Task: estimate the ML-r²SCAN result for Mg and Hg on each other's sites in MgHg3Te4 (space group I-42m) (charge: 0).
Answer: energy to exchange two nearby atoms 0.0 eV